Estimates from a network trained on simulations for materials that may not exist (not calculations)

| Compound | Symmetry | System | Method | C adsorption energy (BEEF-vdW) [eV] |
|---|---|---|---|---|
| RhSe2 | Pnma | (001) slab | ML-BEEF-vdW, on RPBE's structures | 3.6 |